Estimates, from a fitted model

For each compound: ML-estimated volume per atom [Å³ per atom]; ML-estimated shear modulus [GPa]
MnIn2Si4O12 | 11.8 65
P₈H₈C₂N₆O₃ | 12.0 12.3
NaBrO₂ | 16.3 12.4
MnMgS₃ | 19.0 35.2
Mo₂F₂S₇ | 21 11.5
Na2In2As3 | 25 17.2
Dy₀.₉₄Ho₀.₀₆ | 31 24.5
K₂PtO₂ | 17.0 30.8
BH5OSN2 | 10.1 8.3
Se₇Tl₂Y₄ | 28 23.3
DyFeSi₃O₉ | 12.1 57
K2Si3Pb2Se2O13 | 15.0 24.5
CaIn₂Se₄ | 28 17.3
GdGaCu₃P₃ClO₁₃ (Cc) | 12.6 41.5
VGa₂ | 15.3 75
FeSH₄CsO₄F | 12.9 14.2
RbScV₂O₇ | 16.1 27.1
V2H16C19SO | 10.6 6.3
Tc₆SnSe₁₅F₁₄ | 20 13.9
Ca14Ga4Ag2P7 | 25 30.6
SrTbCu4 | 19.4 23.0
NaGdV4O12 | 13.9 29.8
EuB₆Ir₁₂ | 12.8 106
SrH5C5CuClY2 | 12.8 24.3
Ca₂H₂SbNF₄ | 14.0 19.2
Nd₀.₇₅Ho₀.₂₅Eu₅ | 45 9.4
CeAs₂O₆F₂ | 14.6 23.1
Ca₂AgSn₃ (Fddd) | 27 26.2
RhSn₀.₅Si₀.₅ | 15.1 73
Al2MoO6 (P42/mnm) | 9.6 137
SmTiSb (P6₃/mmc) | 24 38.2
Mg₆Y₂Si₄O₁₇ | 10.9 77